ML-r2SCAN+rVV10 predicts that Im-3m Cr(100)/P-4m2 AlInAs₂(100) [zincblende (110)] has a shortest distance across of 2.50 Å. ML-r2SCAN+rVV10 predicts that Fd-3m LuIr₂(111)/Imma BaPbO₃(100) has a shortest distance across of 2.01 Å. ML-r2SCAN+rVV10 gives Pmn2₁ Ag₃PS₄(110)/I4/mmm Sr₄P₂O(001) a shortest distance across of 2.40 Å. ML-r2SCAN+rVV10 predicts that Pmmn CuTe(001)/C2/m TaAs₂(10-1) has a shortest distance across of 3.31 Å. ML-r2SCAN+rVV10 gives P4₂/mnm IrO₂(110)/Fd-3m La₂Zr₂O₇(110) a shortest distance across of 1.98 Å. ML-r2SCAN+rVV10 gives R-3m NaInSe₂(10-14)/P6₃/mmc BN(0001) a shortest distance across of 3.39 Å. ML-r2SCAN+rVV10 predicts that Pm-3m AuZn(110)/F-43m ZnSe(110) has a shortest distance across of 2.51 Å. ML-r2SCAN+rVV10 predicts that P4/nmm BiOI(001)/C2/m Lu₂Si₂O₇(110) has a shortest distance across of 3.16 Å. ML-r2SCAN+rVV10 predicts that R-3m MgB₉N(0001)/R3m GeTe(11-20) has a shortest distance across of 2.12 Å. ML-r2SCAN+rVV10 gives P63/mmc Mg(0001) on P42/mbc PdSe(001) a shortest distance across of 2.49 Å. ML-r2SCAN+rVV10 predicts that Cmcm ZrGe₂(010)/Cc BiScO₃(010) has a shortest distance across of 1.98 Å. ML-r2SCAN+rVV10 predicts that Pmmn Ag₃Sn(001)/P6₃mc BeO(0001)A has a shortest distance across of 2.33 Å. ML-r2SCAN+rVV10 predicts that Pnma Ni₂Si(001)/P6₃/mmc BN(0001) has a shortest distance across of 2.48 Å. ML-r2SCAN+rVV10 predicts that P4mm BaTiO3(100) on P43212 ZnP2(001) has a shortest distance across of 1.98 Å. ML-r2SCAN+rVV10 predicts that Pm-3n Nb₃Pt(100)/Cmc2₁ Bi₂SiO₅(100) has a shortest distance across of 2.00 Å. ML-r2SCAN+rVV10 predicts that Fm-3m ThO2(111) on C2/m HgCdO2(100) has a shortest distance across of 2.29 Å. ML-r2SCAN+rVV10 gives R-3m Bi₂Se₃(0001)/P4₂/m PdS(001), fit 3 a shortest distance across of 2.50 Å. ML-r2SCAN+rVV10 gives Fm-3m Cu(100)/P2₁/m HfS₃(001) a shortest distance across of 2.25 Å. ML-r2SCAN+rVV10 gives Immm Nb3B4(001) on P63/mmc MoS2(0001) a shortest distance across of 2.43 Å. ML-r2SCAN+rVV10 predicts that I4mm Pb₂ZrTiO₆(100) [perovskite (110)]/P4₂/mnm SnO₂(100) has a shortest distance across of 1.99 Å. ML-r2SCAN+rVV10 predicts that R-3m RbYS2(10-14) on Pm-3m BaSnO3(100), fit 2 has a shortest distance across of 2.37 Å. ML-r2SCAN+rVV10 gives P4/nmm Ba2OTe(001) on C2/c LaNbO4(010) a shortest distance across of 2.81 Å. ML-r2SCAN+rVV10 predicts that F-43m GaSb(110) on I4/mmm Ca4As2O(001) has a shortest distance across of 2.59 Å. ML-r2SCAN+rVV10 predicts that Fm-3m Ag(100) on Pm-3m NdHg(110) has a shortest distance across of 2.82 Å. ML-r2SCAN+rVV10 gives R-3m CuAlO₂(01-12)/P2₁/c LaVO₄(010) a shortest distance across of 1.90 Å. ML-r2SCAN+rVV10 gives Pnnm CrB₄(100)/Cmcm V₂B₃(010) a shortest distance across of 2.09 Å. ML-r2SCAN+rVV10 gives P4/mmm TiAl(001)/R3m MoS₂(0001) a shortest distance across of 2.39 Å. ML-r2SCAN+rVV10 gives Cmcm Ta3N5(001) on Pnma Na2S5(110) a shortest distance across of 2.23 Å. ML-r2SCAN+rVV10 predicts that Pm-3m Ni₃Ge(111)/I4₁/a SrAu₂O₄(110) has a shortest distance across of 1.83 Å. ML-r2SCAN+rVV10 predicts that P-62m Pt₂Ge(10-10)/C2/c CaGa₄O₇(100) has a shortest distance across of 1.86 Å. ML-r2SCAN+rVV10 predicts that Pmmn RuB₂(110)/Fm-3m BaS(100) has a shortest distance across of 1.96 Å. ML-r2SCAN+rVV10 predicts that Pm-3m FeCo(110) on Pm-3m MgPd(110) has a shortest distance across of 2.54 Å.